Machine-learning estimates for materials that may not exist (not calculations):

When the GaAs1−xSbx (x = 0.1875)/Si1−xGex (x = 0.71875) interface, (110) orientation, at the in-plane lattice constant of Si is calculated with ML-HSE06 + spin-orbit coupling (remark: this method failed a lab check), the hole barrier from the first layer into the second layer is 0.05 eV.